Estimated by a model fitted to DFT

estimated r²SCAN+rVV10 gives Y(0001) on a LaB$_6$(111) substrate (remark: this method has passed no lab check, and failed one on pairs that react) a work of separation of 2.31 J/m².

estimated r²SCAN+rVV10 gives tetragonal Cu$_2$HgSiTe$_4$(001) on tetragonal SnF$_4$(001) a work of separation of 0.22 J/m².

estimated r²SCAN+rVV10 gives Zr(0001) on a Ti-terminated Ti$_3$SiC$_2$(0001) substrate (remark: this method has passed no lab check, and failed one on pairs that react) a work of separation of 3.93 J/m².

estimated r²SCAN+rVV10 predicts that orthorhombic YScO$_3$(001) on cubic Cu$_3$VSe$_4$(110) has a work of separation of 0.96 J/m².